Estimates, from a fitted model

Columns: ML-estimated band gap [eV]; ML-estimated rigidity modulus [GPa]; ML-estimated Debye temperature [K]; ML-estimated volume per atom [Å³]; ML-estimated highest phonon frequency [cm-1]
Hg0.29Zn0.71Te is 1.19, 20.2, 190, 29.4, 188
Cu2ZnSn0.86Ge0.14Se4 is 1.04, 25.5, 251, 22.8, 247
RbV(AgSe2)2 is 1.24, 8.7, 145, 27.5, 351
EuZn0.4GeCu0.6O4 is 2.73, 41.4, 354, 13.72, 830
Cu0.209Bi2Au0.011Se3 is 0.68, 16.9, 161, 28.2, 183
RbGe0.7Te0.3Cl3 is 2.49, 6.8, 157, 30.8, 382
FeN2Si1.6Ge0.4S2 is 2.34, 45.6, 462, 15.64, 1009
HoCdN3 is 1.83, 61, 362, 13.47, 1033
EuNb0.1V1.9IO9 (Pbcm) is 2.62, 31.8, 325, 14.14, 978
P2.7Si0.3N5 is 4.93, 97, 793, 11.20, 1352
Si7Ag4S16 is 3.11, 14.3, 244, 21.5, 593
calcium bismuthide (Ca3Bi2) is 0.56, 20.0, 189, 32.7, 201
Al0.2Mn0.8N (P63mc) is 1.35, 67, 541, 10.86, 751
EuBiSbClO4 is 2.15, 35.1, 274, 16.58, 628
Y(InS2)3 is 1.27, 27.4, 276, 22.1, 344
K2Cd(TeO3)2 is 4.00, 19.5, 253, 17.32, 714
KNa11V4O16 is 3.65, 22.6, 411, 14.00, 880
RbV2Br3O13 is 2.39, 15.5, 259, 15.67, 973
Eu2CdSb2 is 0.56, 24.5, 190, 31.0, 159
RbYbCdS3 (Cmcm) is 2.61, 17.9, 204, 26.0, 320
Te13.5In8S1.5 is 0.98, 12.8, 160, 33.3, 265
EuSn6ClS7 is 1.27, 20.0, 218, 24.8, 304
Mn3NiNF7 is 4.46, 34.6, 396, 12.10, 820
Cs3Sb1.63Bi0.37Cl9 is 2.84, 7.5, 150, 33.2, 311
Ir0.6Te0.4O2 is 1.40, 67, 347, 11.96, 772
CsEuSnS4 is 1.71, 11.7, 172, 29.2, 380
Sc0.21Al0.79N is 5.22, 98, 803, 10.96, 800
Cs2KVS4 is 2.32, 7.2, 160, 32.9, 492
YbHO2 is 4.56, 55, 400, 10.54, 1828
Ba2GdAlS5 is 3.38, 27.0, 263, 25.7, 462
MgSiAg2Se4 (I222) is 2.39, 14.6, 193, 24.3, 427
Ca2Te2Se2Si (P21/m) is 1.79, 17.1, 206, 28.6, 439